Estimates, from a fitted model

# ML-estimated out-of-plane lattice constant [Å]; ML-estimated formation enthalpy [eV per atom]; ML-estimated melting temperature [K]; ML-estimated bulk modulus [gigapascals]
Cs2PdBr2F4 [I4/mmm] = 9.48 -1.88 643 15
AlCd2AgS4 [I-42m] = 10.59 -0.82 1383 63
PbC18ClF15 [R-3] = 11.85 -0.84 513 11
HoZr2Ge2 [I4/mmm] = 9.82 -0.89 2248 100
YbNi3B2 [P6/mmm] = 4.402 -0.48 1737 190
BaY0.8Gd0.2FeCuO4.95 [P4mm] = 8.45 -2.48 1751 110
Rb4MgBr6 [R-3c] = 13.90 -2.01 870 15
Li2S4SiSr [I-42m] = 7.51 -1.60 1441 48